Sb2WS6 (2L) | ML-r2SCAN+rVV10 (remark: this method failed a lab check) | separation energy per unit area: 0.299 J m-2